{"formula": "rhombohedral MgIrF6", "sg": "R-3, #148", "xc": "ML-r2SCAN", "elastic constant (C11) [GPa]": 58}